Surrogate-model predictions

Q: What does surrogate HSE06 give for the first-neighbour pair formed by Li at a site normally held by Si and the I_O substitutional defect in α-quartz SiO2?
A: The defect-pair binding energy for I_O(+1) + Li_Si(0) → I_O–Li_Si(+1) is 5.87 eV.

Q: What does surrogate HSE06 give for an interstitial F atom directly beside substitutional Cl on the O site in wurtzite ZnO?
A: The binding energy (positive if they attract) (Fermi level at mid-gap) is 0.76 eV.

Task: estimate the ML-predicted HSE06 result for a nearest-neighbor pair of a missing Ga atom and Ca in place of one Ga atom in zinc-blende GaP.
Answer: stabilization energy of the pair in Ca_Ga(-1) + v_Ga(-1) → Ca_Ga–v_Ga(-2) 0.34 eV

Task: estimate the estimated HSE06 result for interstitial Fe next to interstitial Mn in zinc-blende SiGe (an ordered alloy).
Answer: complex binding energy with E_F at mid-gap 0.53 eV

Task: estimate the ML-HSE06 result for the first-neighbour pair formed by the P_Si substitutional defect and one Cr atom in an interstitial position in diamond cubic Si.
Answer: binding energy of the +2 complex -0.44 eV

Q: What does ML-HSE06 give for a complex of a Sc_Hf substitution and Y replacing a Hf atom in HfSiO4 (space group I41/amd)?
A: The energy released by the reaction Sc_Hf(+1) + Y_Hf(0) → Sc_Hf–Y_Hf(+1) is 0.38 eV.

Task: estimate the ML-estimated HSE06 result for a nearest-neighbor pair of palladium replacing a carbon atom and fluorine substituting for carbon in 4H-SiC.
Answer: neutral binding energy 2.79 eV

Q: What does ML-estimated HSE06 give for one Ti atom in place of a host Al atom and H at an interstitial site on neighbouring sites in wurtzite AlN (space group P63mc)?
A: The binding energy (Fermi level at mid-gap) is 0.56 eV.

Task: estimate the ML-HSE06 result for the O_N-Ti_Ga pair in wurtzite GaN.
Answer: Fermi-level-dependent binding energy at mid-gap -0.59 eV

Task: estimate the estimated HSE06 result for the N-on-O substitution directly beside the B-on-Ga substitution in beta-Ga2O3.
Answer: E_B (neutral) 0.2 eV

Q: What does estimated HSE06 give for rhenium in place of one hafnium atom beside iron substituting for hafnium in m-HfO2?
A: The pair binding energy at total charge -2 is 0.14 eV.

Task: estimate the ML-predicted HSE06 result for a nearest-neighbor pair of substitutional C on the Al sublattice and Be in place of one Al atom in alpha-Al2O3.
Answer: fixed-charge binding energy for Be_Al(-1) + C_Al(+1) → Be_Al–C_Al(0) 1.01 eV

Task: estimate the estimated HSE06 result for Nb on Zr's site next to interstitial N in monoclinic ZrO2 (space group P21/c).
Answer: binding energy associated with Nb_Zr(+1) + N_i(-1) → Nb_Zr–N_i(0) 0.56 eV

Q: What does ML-estimated HSE06 give for a nearest-neighbor pair of interstitial Fe and substitutional Cd on the Ge sublattice in quartz-type GeO2?
A: The binding energy for Cd_Ge(-1) + Fe_i(+2) → Cd_Ge–Fe_i(+1) is 2.91 eV.

Task: estimate the estimated HSE06 result for a complex of As in place of one Mg atom and a vacant Mg site in MgO (space group Fm-3m).
Answer: binding energy associated with As_Mg(+3) + v_Mg(-1) → As_Mg–v_Mg(+2) 2.01 eV

Task: estimate the ML-HSE06 result for the nearest-neighbour configuration of Al on the Si sublattice and substitutional Zr on the Si site in β-Si3N4.
Answer: association energy for Al_Si(-1) + Zr_Si(0) → Al_Si–Zr_Si(-1) -0.03 eV

Q: What does surrogate HSE06 give for the P-on-As substitution adjacent to a vacancy on the As sublattice in zinc-blende GaAs (space group F-43m)?
A: The binding energy (positive if they attract) (Fermi level at mid-gap) is 0.14 eV.

Task: estimate the ML-estimated HSE06 result for Ba in place of one Ti atom paired with a Cl atom at an interstitial site in anatase TiO2 (space group I41/amd).
Answer: binding energy (positive if they attract) (Ba_Ti(-2) + Cl_i(0) → Ba_Ti–Cl_i(-2)) 0.45 eV

Q: What does ML-predicted HSE06 give for a complex of the S_O substitutional defect and N substituting for O at nearest-neighbour separation in cuprite Cu2O?
A: The pair binding energy (N_O(0) + S_O(0) → N_O–S_O(0)) is 0.2 eV.

Q: What does surrogate HSE06 give for B on C's site next to Mo on C's site in cubic diamond (C)?
A: The binding energy (positive if they attract) (B_C(-1) + Mo_C(+1) → B_C–Mo_C(0)) is 1.57 eV.

Task: estimate the ML-estimated HSE06 result for the Ba_Y-Cl_O pair in cubic Y2O3 (space group Ia-3).
Answer: neutral-state association energy 4.88 eV

Task: estimate the estimated HSE06 result for a complex of iron substituting for gallium and zinc at a gallium site in zinc-blende GaSb.
Answer: binding energy with pair and constituents neutral 0.02 eV

Task: estimate the estimated HSE06 result for the first-neighbour pair formed by the Sn monovacancy and interstitial Mn in rutile SnO2.
Answer: binding energy for all-neutral constituents 6.16 eV

Task: estimate the ML-HSE06 result for the Si_S-O_i pair in zinc-blende ZnS (space group F-43m).
Answer: association energy for Si_S(-2) + O_i(0) → Si_S–O_i(-2) 0.78 eV